Rough figures, taken from calculations and perturbed at random

| compound | symmetry | system | theory | remark | result |
|---|---|---|---|---|---|
| α-Al2O3 | R-3c | Cl on O's site next to La on Al's site | approximate DFT-HSE06 | Cl_O–La_Al(-1) has rearranged away from the named sites; the host may rearrange around Cl_O–La_Al(-1) | trap level E$_{t}$ − E$_{v}$ (+1/-1) 7.81 eV |
| InGaZnO$_{4}$ (IGZO) | P2/m | hafnium-on-indium substitution next to a lithium-on-zinc substitution ($\mathrm{Hf_{In}}$–$\mathrm{Li_{Zn}}$), an ordered alloy | approximate DFT-HSE06 | - | trap level E$_{t}$ − E$_{v}$ (+1/0) -0.24 eV |
| cubic scandia | - | nitrogen-on-oxygen substitution next to a vacancy on the scandium sublattice ($\mathrm{N_{O}}$–$\mathrm{V_{Sc}}$) | approximate DFT-HSE06 | - | trap level E$_{t}$ − E$_{v}$ (+1/0) 2.44 eV |
| diamond cubic silicon | - | indium on a lattice site next to an interstitial chromium atom ($\mathrm{In_{Si}}$–$\mathrm{Cr_{i}}$) | approximate DFT-HSE06 | - | trap level E$_{t}$ − E$_{v}$ (+1/0) -0.25 eV |